ML-r²SCAN predicts that Ca2Au2MgAl3(010) in Cm has a surface energy σ of 1.12 J/m². ML-r2SCAN+U predicts that Nb6Cr3Ni7Pt7O39 in P4/nmm has a modulus of rigidity (G) of 90 GPa. ML-r2SCAN+rVV10 predicts that NdUSb2Te3Pb in P4/nmm (remark: 4f levels left out) has a predicted band gap of 0.00 eV. ML-r2SCAN+D4 gives CuTi2BSe2(11-20) in P3m1 a WF of 4.48 eV. ML-r²SCAN gives FeAuO2F2 in P1 an effective mass of electrons of 2.22 m_e. ML-r2SCAN+rVV10 predicts that Cs4CP2S8 in P21/c has a hole effective mass of 7.4 m_e. ML-HSE06 gives interstitial Li in WO(P2O7) in C2/m (remark: further charges may be stable) a transition level ε(+/0) measured from the VBM of 2.77 eV. ML-r²SCAN predicts that AlV4S8 in C2/m has a bulk modulus B of 74 GPa. an ML model of a learned potential predicts that Si0.51Mg0.49OxNy glass (N/(N+O) = 0.39) has a dens. of 2.81 g/cm³. ML-r2SCAN+rVV10 with HSE06 band edges gives an ErMg(111) [Pm-3m] contact on Rb2PtC2(11-20) [P-3m1] (remark: this method failed a lab check; 4f levels left out) an n-SBH of 0.17 eV. ML-r²SCAN gives a neutral N vacancy in YHf2N3 in C2/m (N-rich) a defect formation energy of 4.10 eV. ML-r2SCAN+rVV10 gives Cd(10-10)/ML GeSe an energy per unit area to separate the interface into unrelaxed slabs of 0.55 J/m².